ML estimates for known or invented materials.

| compound | space group | method | result |
|---|---|---|---|
| Na4PdIn3O8 | No. 12 | ML-HSE06 | high-frequency dielectric constant ε∞ 3.90 |
| AgInP2Se6 | R-3 | ML-HSE06, on the structure from r²SCAN+rVV10 | electronic contribution to the relative permittivity at the HSE06 level 7.25 |
| Zr2AlTl2N2F7 | No. 35 | ML-HSE06 | high-frequency dielectric constant ε∞ 3.72 |
| LiAsTe2 | P-1 | ML-r²SCAN | ε∞ (r2SCAN) 13.9 |